Source of all values: a machine-learned model estimating the named method's output, not calculations or measurements. Some random noise has been added.

In the case of the fluorine interstitial at the buried interface of VN-covered Si(111) (remark: an idealized interface), the segregation energy (negative when the best interface site is more stable than a site inside the semiconductor) from ML-estimated DFT-r2SCAN is about -0.9 eV.
For a system consisting of the NbSi2/SiGe(100) interface with an extra boron atom between lattice sites (remark: an idealized interface), the ML-estimated DFT-r2SCAN interfacial segregation energy (energy at the preferred interface site, taking the semiconductor interior as zero) is about -3.7 eV.
Turning to an extra iron atom between lattice sites at the interface that Si(110) forms with ZrGa (remark: an idealized interface), the ML-estimated DFT-r2SCAN interface segregation energy (lowest-energy interface site minus semiconductor bulk site) amounts to about -2.4 eV.
For a system consisting of boron at an interstitial site at the ZrGe2/SiGe(110) interface (remark: an idealized interface), the ML-estimated DFT-r2SCAN best-site segregation energy is about -4.03 eV.
Our ML-estimated DFT-r2SCAN estimate of the interface segregation energy (referenced to the dopant inside the semiconductor, negative if the best interface site attracts it) for the Rh2Ge/SiGe(100) heterointerface hosting an extra ruthenium atom between lattice sites (remark: an idealized interface) is -3.3 eV.
Checked the ML-estimated DFT-r2SCAN segregation energy per dopant atom for the tellurium-on-Ge substitution located at the Ge(111)/V3Pt boundary (remark: an idealized interface) and got -1.9 eV.
Here the segregation energy (best interface site versus semiconductor bulk, negative values favour pile-up) for a single arsenic atom replacing Si at the plane of contact between Hf5Ga3 and SiGe(110) (remark: an idealized interface) is given by ML-estimated DFT-r2SCAN as -1.38 eV.
Applied to a single tellurium atom replacing Si placed at the Rh2Si (Co2Si type)-on-Si(111) interface (remark: an idealized interface), ML-estimated DFT-r2SCAN gives the interfacial segregation energy (energy at the preferred interface site, taking the semiconductor interior as zero) as -1.9 eV.
Entry for a single selenium atom replacing Ge at the Ge(100) face beneath a layer of PrYO3 (remark: an idealized interface; a learned potential made the glass): ML-estimated DFT-r2SCAN segregation energy per dopant atom = -3.37 eV.
The ML-estimated DFT-r2SCAN result for the interface segregation energy of germanium on a host lattice site at the interface of Pt on Si(110) (remark: an idealized interface) is about 0.0 eV.
At the ML-estimated DFT-r2SCAN level, the dopant segregation energy (best interface site relative to the semiconductor interior, negative if the interface is preferred) for substitutional magnesium at the interface that Si(110) forms with Ca5Ge3 (remark: an idealized interface) is about -2.6 eV.
The ML-estimated DFT-r2SCAN functional places the minimum segregation energy (interface minus semiconductor interior, at the most favourable site) for substitutional magnesium on the Si site at an interface site in the V2C/Si(100) stack (remark: an idealized interface) at about -3.4 eV.
Question: For an interstitial ruthenium atom at the interface of Si(110) with an overlayer of Ni2Ga3 (relaxed from COD 7221118) (remark: an idealized interface), what is the segregation energy (minimum dopant energy over interface sites minus its energy within the semiconductor) in ML-estimated DFT-r2SCAN? Answer: -1.97 eV.
This section concerns a substitutional gallium atom at the plane of contact between TixZr1−xO2 (x = 0.8) and Ge(100) (remark: an idealized interface; a learned potential made the glass), whose interfacial segregation energy in ML-estimated DFT-r2SCAN is -0.4 eV.
The short answer is that the ML-estimated DFT-r2SCAN segregation energy (best interface site versus semiconductor bulk, negative values favour pile-up) for a single lithium interstitial placed at the Cd-on-Si(111) interface (remark: an idealized interface) is about -0.3 eV.
